Estimates, from a fitted model

For each compound: ML-estimated band gap [electron volts]; ML-estimated ε_0
CeSBr 2.54 12.2
Sr₀.₆Ba₀.₄CrO₄ (P2₁/c) 2.61 9.5
MnZn(SnN₂)₂ 1.30 16.1
Er₂SiZn₂O₇ 5.09 12.3
Cs₂Tl₁.₈La₀.₂Cl₆ 2.58 10.8
P2S2.9Se0.1 2.88 7.8
Ag₂.₀₅Mn₀.₉₈Ge₀.₆₉₃Si₀.₂₉₇O₄ 2.11 10.1
AgAs₀.₃₇Sm₀.₆₃S₂ 2.01 17.2
MnCeO₄ 1.99 22.1
Li2HgGeSe4 (Pc) 1.72 11.5
NiCN₁.₈₅B₀.₁₅ 2.32 9.3
Sn0.942In0.0078Ga0.0312Te 0.26 137
K₃Si₃AgSe₈ 2.46 8.5
Yb₀.₆Pr₀.₄TiO₃ 0.81 19.1
In₂SnPbSe₆ 1.29 30.1
KBe4B3O8.4S0.6 (P2/c) 5.72 5.6
Ca₀.₄₉Sn₀.₅₁S 1.58 25.4
Sn₀.₉₁Li₀.₀₉Se₂ 1.20 18.1
palladium(II) sulfite 2.60 5.6
Gd0.06Cr0.94Bi2I2O11 2.53 21.3
Ba₀.₉₇₅La₀.₀₂₅TiO₃ (Pm3̄m) 3.19 408
ScNa₀.₀₁Tl₀.₉₉Te₂ 0.61 27.8
ZnCdGeS4 3.06 9.1
Sn0.93Ge0.07Se 0.84 39.8
SrBiCu₀.₉₈Ag₀.₀₂Se₃ 0.97 30.3
Hg₃P₀.₀₅As₀.₉₅S₄Cl (P6₃mc) 2.47 22.1
Rb₂InAgBr₆ 2.41 9.3
Ca₂P₀.₇₉As₀.₂₁I (R3̄m) 2.40 11.5
Mg0.2Cd0.8Zn3S4 3.27 8.4
Zn₂FeAgO₄ 2.04 11.2
tristrontium diantimonide 1.20 17.2
PbPBiTe₂S₂ 0.79 78